Machine-learning estimates, not calculations

- bixbyite Y2O3 (Ia-3, cubic), phosphorus hopping between interstitial positions, q = +5: estimated DFT-HSE06 migration barrier 2.81 eV
- orthorhombic NiSi (Pnma, orthorhombic), diffusion of nickel-site tungsten via nickel vacancies: ML-estimated DFT-r2SCAN migration barrier 2.58 eV
- zinc blende GaP (F-43m, cubic), vanadium hopping between interstitial positions, q = +3: estimated DFT-HSE06 migration barrier 1.52 eV
- InGaAs2 (P-4m2), F migration by the vacancy mechanism, ordered zinc-blende, on As's site, paired with a vacancy of As, charge +1: surrogate DFT-HSE06 migration barrier 2.36 eV
- polar orthorhombic HfO2 (Pca21, orthorhombic), palladium hopping between interstitial positions, q = +3: ML-estimated DFT-r2SCAN migration barrier 2.94 eV
- β-Si3N4 (P63/m, hexagonal), yttrium hopping between interstitial positions, q = +1: ML-DFT-r2SCAN migration barrier 0.3 eV
- zinc blende ZnTe (F-43m, cubic), palladium hopping between interstitial positions, q = 0: ML-predicted DFT-HSE06 migration barrier 0.45 eV
- wurtzite GaN (P63mc, hexagonal), hydrogen hopping between interstitial positions, q = -1: surrogate DFT-HSE06 migration barrier 1.67 eV
- bcc W (Im-3m, cubic), diffusion of tungsten-site manganese via tungsten vacancies: ML-DFT-r2SCAN migration barrier 1.96 eV
- ordered zinc blende SiGe (F-43m, cubic), palladium hopping between interstitial positions, q = +2: ML-DFT-r2SCAN migration barrier 0.66 eV
- Si (Fd-3m), vanadium migration by the vacancy mechanism, diamond-cubic, on Si's site, paired with a vacancy of Si, charge +2: estimated DFT-HSE06 migration barrier 1.88 eV
- anatase TiO2 (I41/amd, tetragonal), molybdenum hopping between interstitial positions, q = +6: estimated DFT-HSE06 migration barrier 2.37 eV
- 3C-SiC (F-43m, cubic), phosphorus hopping between interstitial positions, q = 0: ML-predicted DFT-HSE06 migration barrier 1.57 eV
- diamond-cubic Ge (Fd-3m, cubic), manganese hopping between interstitial positions, q = +2: estimated DFT-r2SCAN migration barrier 0.51 eV
- bcc Nb (Im-3m, cubic), diffusion of niobium-site chromium via niobium vacancies: surrogate DFT-r2SCAN migration barrier 1.04 eV
- zinc blende AlAs (F-43m, cubic), ruthenium hopping between interstitial positions, q = 0: surrogate DFT-r2SCAN migration barrier 1.09 eV
- GeO2 (P42/mnm), Fe migration by the interstitial mechanism, rutile, charge +2: ML-DFT-r2SCAN migration barrier 0.91 eV
- MgO (Fm-3m), Cl migration by the interstitial mechanism, rock-salt, charge +3: ML-predicted DFT-r2SCAN migration barrier 1.77 eV
- CdTe (F-43m), Br migration by the interstitial mechanism, zinc-blende, charge +3: ML-estimated DFT-HSE06 migration barrier 0.97 eV
- La2O3 (P-3m1), Si migration by the vacancy mechanism, hexagonal, on O's site, paired with a vacancy of O, charge 0: surrogate DFT-r2SCAN migration barrier 2.27 eV
- AlN (P63mc), Li migration by the vacancy mechanism, wurtzite, on Al's site, paired with a vacancy of Al, charge -5: ML-predicted DFT-r2SCAN migration barrier 2.06 eV
- garnet Y3Al5O12 (Ia-3d, cubic), diffusion of oxygen-site chlorine via oxygen vacancies, q = +3: surrogate DFT-r2SCAN migration barrier 1.91 eV
- β-Ga2O3 (C2/m, monoclinic), diffusion of gallium-site niobium via gallium vacancies, q = -3: ML-DFT-r2SCAN migration barrier 2.44 eV
- SnO (P4/nmm), C migration by the vacancy mechanism, tetragonal, on O's site, paired with a vacancy of O, charge +2: surrogate DFT-r2SCAN migration barrier 1.39 eV
- wurtzite ZnO (P63mc, hexagonal), carbon hopping between interstitial positions, q = 0: ML-estimated DFT-r2SCAN migration barrier 1.45 eV
- ZnSe (F-43m), Co migration by the interstitial mechanism, zinc-blende, charge +1: surrogate DFT-r2SCAN migration barrier 0.44 eV
- hexagonal BN (P63/mmc, hexagonal), chromium hopping between interstitial positions, q = 0: estimated DFT-r2SCAN migration barrier 0.28 eV
- bulk 2H-MoS2 (P63/mmc, hexagonal), rhenium hopping between interstitial positions, q = +2: estimated DFT-r2SCAN migration barrier 1.42 eV
- ZrO2 (P42/nmc), Sb migration by the interstitial mechanism, tetragonal, charge +5: estimated DFT-r2SCAN migration barrier 2.91 eV
- rutile SnO2 (P42/mnm, tetragonal), copper hopping between interstitial positions, q = +3: estimated DFT-r2SCAN migration barrier 0.54 eV
- bulk 2H-WSe2 (P63/mmc, hexagonal), platinum hopping between interstitial positions, q = +2: ML-DFT-HSE06 migration barrier 1.24 eV
- orthorhombic YF3 (Pnma, orthorhombic), bromine hopping between interstitial positions, q = -1: ML-predicted DFT-r2SCAN migration barrier 0.86 eV